Machine-learning estimates, not calculations

formula	functional	remark	work of separation [J/m²]
cubic NbN (100) on a LiRhO₂ (0001) substrate	ML-predicted r2SCAN+rVV10	this method failed a lab check: work of separation	0.9
hexagonal Co (0001) on a CuAlS₂ (101) substrate	ML-predicted r2SCAN+rVV10	this method failed a lab check: work of separation	1.6